Surrogate-model predictions for real and hypothetical materials (not calculations)

We ran ML-r²SCAN+rVV10 on the tetragonal RbAgO(110)/orthorhombic LiB3O5(100) interface and found that its interface dipole is -1.74 eV.